Estimates, from a fitted model

Columns: ML-estimated band gap [electron volts]; ML-estimated bulk modulus [GPa]; ML-estimated Debye temperature θ_D [K]; ML-estimated T_m [kelvin]
Nb4AlTe3.98O0.02Se4 (F-43m) is 0.06, 74, 230, 1552
In14.1Bi11.9S38 is 1.39, 43.1, 213, 1119
Sr2Bi2S3O2 is 1.75, 47.0, 217, 1323
Cs0.9K0.1SnCl3 is 2.76, 20.6, 168, 612
Lu0.3Nd0.7VO4 (I41/amd) is 3.58, 123, 395, 2006
BaMg2As2 is 1.55, 44.8, 318, 1770
Si0.49TePd0.51 is 1.15, 46.6, 196, 979
K2Zn2S3 is 3.72, 35.7, 277, 1265
Zn0.6Cd0.4Cu2SnS4 is 1.41, 69, 290, 1227
NiHAs5O14 is 3.95, 65, 415, 1062
Tl2GeTeSe2 is 0.98, 21.2, 126, 738
ordered CsSn2I2.5BrCl1.5 is 2.77, 13.6, 120, 621
BeS0.6Se0.4 is 3.93, 98, 552, 2165
Na4Si2HgS6 (C2) is 3.08, 29.0, 239, 915
Sr2IF3 is 6.42, 42.5, 247, 1312
HoSBr is 3.71, 26.2, 188, 1568
Tl2Fe3TeSe3 is 0.57, 30.1, 159, 1076
NiO0.68F0.32 (R-3m) is 3.61, 163, 492, 1838
Tm2CdS3.8Te0.2 (Fd-3m) is 2.41, 73, 234, 1774
Rb0.96Tl0.04FeCl4 is 2.28, 14.6, 163, 635
Ge0.1Te0.2Pb0.9S0.8 is 0.63, 42.7, 180, 1068
Tl2GeS3 is 2.09, 20.7, 145, 771
Lu3FeO6 is 2.87, 165, 404, 2240
Cs2TlBi0.56Sb0.44Br6 (Fm-3m) is 2.03, 16.7, 121, 823